Neural-network predictions for materials that may not exist.

[ML-DFT-r2SCAN] Zr3Ga (Pm-3m): plasma frequency = 3.89 eV
[ML-DFT-r2SCAN] BaLa2IrO6(O2) (P2/m), (001) facet: surface energy = 0.68 J/m²
[ML-r²SCAN+D3] amorphous Ge0.77Sb0.13Si0.1 (remark: a learned potential made the glass): estimated gap without tail states = 1.28 eV
[ML-r²SCAN+rVV10 with HSE06 band edges] Pm-3m ZrRu(110) on I41/amd NbBO4(100) (remark: this method failed a lab check): electron barrier = 0.52 eV